{"formula": "Au(110)/single-layer HfSe2 junction", "xc": "ML-r²SCAN+rVV10", "unrelaxed work of separation W_sep [J/m^2]": 0.74}
{"formula": "gallium rhodium oxide Ga3RhO6", "sg": "R-3, no. 148", "xc": "ML-hybrid DFT (HSE06)", "predicted band-gap energy [eV]": 3.71}
{"formula": "Y28CrAs7P7Se15", "sg": "R3m, no. 160", "xc": "ML-DFT (r2SCAN)", "bulk modulus [GPa]": 79}
{"formula": "Na6Zn8Sn3Te16S", "sg": "Pmmn, no. 59", "xc": "ML-r²SCAN+rVV10", "G-modulus [GPa]": 12.5}
{"formula": "amorphous S-Si (22 at.% Si, balance S)", "xc": "ML-r²SCAN+D3", "remark": "a learned potential made the glass", "ΔE_form [eV per atom]": -0.41}
{"formula": "Y3Rh2In3", "sg": "Pc", "xc": "ML-DFT (r2SCAN)", "bulk modulus [GPa]": 83}
{"formula": "manganese silver iridium fluoride Mn7Ag4Ir2F26", "sg": "I-42m, no. 121", "xc": "ML-hybrid DFT (HSE06)", "electronic contribution to the dielectric constant": 2.67}
{"formula": "Ba2GeSiP4", "sg": "Cmc21, no. 36", "xc": "ML-DFT (r2SCAN)", "predicted band-gap energy [eV]": 0.43}
{"formula": "Ga4GeSb2Te", "sg": "I-4", "case": "temperature: 300", "xc": "ML-r²SCAN+rVV10", "isotopically pure average lattice thermal conductivity at 300 K (r2SCAN, BTE) [W/m-K]": 13.5}
{"formula": "amorphous La21.8Zr7.8Ti7.4O63", "xc": "ML-r²SCAN+rVV10", "remark": "a learned potential made the glass", "per-atom formation energy [eV per atom]": -3.68}
{"formula": "Fe3Ge2Mo3Ru3Rh", "sg": "Cmmm, no. 65", "xc": "ML-DFT (r2SCAN)", "predicted band-gap energy [eV]": 0.00}
{"formula": "GaAsP (P fraction 0.8125)/AlAsSb (Sb fraction 0.875) heterojunction (substrate: GaAs(001))", "xc": "ML-HSE06 + SOC", "remark": "this method failed a lab check", "valence band offset (GaAs0.1875P0.8125 relative to AlAs0.125Sb0.875) [eV]": -0.80}
{"formula": "Mg11CdSe12", "sg": "P-3m1", "case": "temperature: 300", "xc": "ML-DFT (r2SCAN)", "isotopically pure average lattice thermal conductivity at 300 K (r2SCAN, BTE) [W/m-K]": 3.24}
{"formula": "NaLi5MgTe4", "sg": "Cmcm", "xc": "ML-hybrid DFT (HSE06)", "predicted band-gap energy [eV]": 3.25}
{"formula": "V7Ag6As3O28", "sg": "R-3, no. 148", "xc": "ML-r²SCAN+rVV10", "ΔH_f [eV per atom]": -1.77}
{"formula": "manganese silicide Mn5Si", "sg": "I4/mmm, no. 139", "xc": "ML-DFT (r2SCAN)", "ΔH_f [eV per atom]": -0.13}
{"formula": "Tm2MnGe4O12", "sg": "Cmme", "xc": "ML-r²SCAN+U", "electron band mass [m_e]": 0.41}
{"formula": "Zr5Ge3/Si(110) metal-semiconductor junction, with Zn segregated at the interface", "xc": "ML-r²SCAN with HSE06 band edges", "remark": "this method failed a lab check", "n-type Schottky barrier [eV]": 0.34}
{"formula": "Hf-Zr-Ga compound HfZr2Ga2", "sg": "P4/mbm, no. 127", "xc": "ML-DFT (r2SCAN)", "G-modulus [GPa]": 77}
{"formula": "La-Pd-Ga compound La3Pd12Ga", "sg": "P4/mmm, no. 123", "case": "(1 1 0) face", "xc": "ML-DFT (r2SCAN)", "work function Φ [eV]": 3.77}
{"formula": "amorphous Ta-Se-Ge (20 at.% Se and 13 at.% Ge, balance Ta)", "xc": "ML-r²SCAN with HSE06's shift", "remark": "a learned potential made the glass; this method failed a lab check", "predicted Tauc gap energy E_T [eV]": 2.64}
{"formula": "amorphous SiO2/HfO2 with an oxide layer of 50% Ti and 50% Ga", "xc": "ML-DFT (r2SCAN)", "remark": "a learned potential made the glass; this method failed a lab check; the HfO2 is largely crystalline", "shift in threshold voltage [V]": 0.046}
{"formula": "Li2GeS3O8", "sg": "P63mc, no. 186", "case": "(10-10) face, from the bulk band edges", "xc": "ML-r²SCAN+U", "VBM depth below vacuum [eV]": 6.62}
{"formula": "lanthanum manganese selenide LaMn4Se8", "sg": "R-3m, no. 166", "xc": "ML-r²SCAN+rVV10", "Drude plasma frequency [eV]": 1.85}